formula	theory	interfacial energy γ [J/m2]
InP3 on top of CdSe(000-1)	ML-r²SCAN	0.61
Zr on top of SiGe(001)	ML-r²SCAN	-1.88
Ti2AlN on CdTe(001)	ML-r²SCAN	-0.46
AuAl2 on top of AlGaN2(10-10)	ML-r²SCAN	1.05
AuIn2 on Si(001)	ML-r²SCAN	0.89
RuGa on Ga2AsSb(110)	ML-r²SCAN	0.67
Ni2Si on top of AlGaN2(0001)	ML-r²SCAN	1.99
TiSe on top of ZnO(000-1)	ML-r²SCAN	-2.89
Pd on top of 3C-SiC(001)	ML-r²SCAN	-0.37
V5Si3 on top of β-Ga2O3(-201)	ML-r²SCAN	0.32
Ni2In on diamond(001)	ML-r²SCAN	3.70
Pt2Ge on top of SiGe(110)	ML-r²SCAN	-0.25
Y3Si5 on AlP(110)	ML-r²SCAN	0.24
Ta2C on top of β-Ga2O3(001)	ML-r²SCAN	-0.13
PdGe on top of GaN(000-1)	ML-r²SCAN	1.57
Gd5Si3 on AlGaN2(10-10)	ML-r²SCAN	0.16
SrGe on top of AlGaN2(0001)	ML-r²SCAN	1.27
TiRu on top of Si(111)	ML-r²SCAN	0.83
V3Rh on top of Si(111), with Er segregation	ML-r²SCAN	-0.13
Ta2Si on top of β-Ga2O3(001)	ML-r²SCAN	0.46
La2Sb on Si(001), with segregated Er	ML-r²SCAN	-0.29
MgCu2 on top of 6H-SiC(0001)	ML-r²SCAN	1.59
YSb on top of Si(110), with Te segregation	ML-r²SCAN	0.91
HfIr3 on top of GaAs(001)	ML-r²SCAN	0.77